Learned estimates of DFT results for known or invented materials (not calculations):

[ML-r2SCAN] Rh₂Ru₂Mo₂SnCdC₂ [No. 69]: largest spin moment within a sphere = 0.35 μB